Surrogate-model predictions

* cubic V3Sn(100) on top of cubic ErMg(100): ML-predicted r²SCAN+rVV10 work of separation 2.8 J/m²
* Fd-3m TiW(110) [bcc (110)] on P63/mmc CuS(0001): ML-predicted r²SCAN+rVV10 work of separation 4.4 J/m²